At the ML-r2SCAN level, SnC2Si (I-42d) (at 300 K) shows a lattice thermal diffusivity of 37.4 mm²/s.
At the ML-r2SCAN level, GdTa₃O₉ (#11) shows a hole density of states mass of 6.5 m_e.
At the ML-r2SCAN level, Y₃Ru₂Ga₃ (#25) shows an interband ε2 (1.5 eV) of 25.5.
According to ML-r2SCAN, PdNbTi14 (Cmmm) has a least unscreened plasma energy over polarisations of 2.17 eV.